Machine-learning estimates, not calculations

Within ML-HSE, the Cᵢ-Sn_In associate in ZB InP is found to have a binding energy (n-type limit, EF = Ec, positive if bound) of 0.68 eV.
Within estimated r²SCAN, interstitial gold (Auᵢ) diffusion in tetragonal O₂Zr [P4₂/nmc, #137] (singly negative) is found to have a migration barrier of 1.37 eV.